Estimates, from a fitted model

The ML-estimated elastic stiffness constant C44 of ordered K0.5Cs0.5Br is generally given as 6.3 GPa. The ML-estimated band gap of Cs2Ga1.92In0.08Te5 is generally given as 0.73 electron-volts. The ML-estimated average atomic volume of BaH2CBrO3F is generally given as 14.24 Å^3. The ML-estimated total thermal conductivity of Sr0.9Ti0.1CoSb is generally given as 0.375 W m⁻¹ K⁻¹. The ML-estimated coefficient of linear thermal expansion of Ga2Ti5Si is generally given as 5.6 10⁻⁶ K⁻¹. The ML-estimated band gap of La0.6Ga0.4N is generally given as 2.9 electron-volts. The ML-estimated bulk modulus of Os2C is generally given as 278 GPa. The ML-estimated bulk modulus of Ba0.92Ni4Sb3.8Sn8.2 is generally given as 88 GPa. The ML-estimated band gap of K2Sb8S3 is generally given as 1.1 electron-volts. The ML-estimated Debye temperature of Pd5Al2V is generally given as 370 K. The ML-estimated direct bandgap of AgGaHfO4 is generally given as 3.61 electron-volts. The ML-estimated high-frequency dielectric constant of HNO3 is generally given as 2.33. The ML-estimated Debye temperature of Pr0.98Sb0.81Te1.1737Se0.0363 is generally given as 200 K. The ML-estimated band gap of BaLa0.95Cr0.05CsS3 is generally given as 3.0 electron-volts. The ML-estimated coefficient of linear thermal expansion of LaO is generally given as 11.5 10⁻⁶ K⁻¹. The ML-estimated band gap of Mg3LaP3 is generally given as 1.7 electron-volts.